# Predictions of a model fitted to DFT (not calculations)

When a-Ta0.51Zr0.37Al0.12O2.195 is calculated with ML-r2SCAN with HSE06's shift (remark: a learned potential made the glass; this method failed a lab check), the estimated E_Tauc is 4.83 eV.